Surrogate-model predictions

surrogate HSE06 gives hafnium at a carbon site paired with platinum at a carbon site in 4H-SiC a binding energy (attraction positive) for Hf_C(0) + Pt_C(+1) → Hf_C–Pt_C(+1) of 0.97 eV. ML-predicted HSE06 gives the first-neighbour pair formed by the H_i defect and a single Zr atom replacing Al in θ-Al2O3 an energy released by the reaction Zr_Al(0) + H_i(-1) → Zr_Al–H_i(-1) of 0.88 eV. ML-estimated HSE06 gives Li replacing an Al atom paired with W on the Al site in wurtzite AlN a binding energy with the Fermi level at the conduction band's bottom of -0.58 eV. ML-estimated HSE06 predicts that substitutional N on the P site next to one F atom in place of a host P atom in zinc-blende InP has a binding energy (positive if they attract) (between neutral defects) of 0.4 eV. ML-HSE06 predicts that Fe substituting for Ga paired with the Hf_Ga substitutional defect at nearest-neighbour distance in wurtzite GaN has a complex binding energy, Fe_Ga(0) + Hf_Ga(+1) → Fe_Ga–Hf_Ga(+1) of 0.09 eV. ML-predicted HSE06 gives substitutional P on the F sublattice beside a Ga atom occupying a Ca site in fluorite CaF2 an energy gain upon Ga_Ca(-1) + P_F(-2) → Ga_Ca–P_F(-3) of 0.68 eV. estimated HSE06 predicts that a complex of an In atom occupying a Ge site and a W atom occupying a Ge site in alpha-quartz GeO2 (P3121) has a reaction energy gain for In_Ge(-1) + W_Ge(0) → In_Ge–W_Ge(-1) of 0.24 eV. surrogate HSE06 predicts that a C_O substitution paired with an I atom occupying an O site in monoclinic HfO2 (P21/c) has a defect-pair binding energy for C_O(-2) + I_O(+1) → C_O–I_O(-1) of 1.1 eV. ML-estimated HSE06 predicts that an Al_Ga substitution next to a W_Ga substitution in zinc-blende GaAs has a binding energy (positive if they attract) (between neutral defects) of 0.05 eV. ML-estimated HSE06 gives the V_Si-Mn_i pair in silicon a fixed-charge binding energy for v_Si(0) + Mn_i(+1) → v_Si–Mn_i(+1) of 2.51 eV. ML-estimated HSE06 gives a nearest-neighbor pair of a chromium atom at an interstitial site and silicon in place of one gallium atom in β-Ga2O3 a Fermi-level-dependent binding energy at mid-gap of -0.72 eV. surrogate HSE06 gives Zn substituting for Si adjacent to the Mg_Si substitutional defect in α-quartz SiO2 (P3221) an energy released by the reaction Mg_Si(-1) + Zn_Si(-1) → Mg_Si–Zn_Si(-2) of 0.9 eV.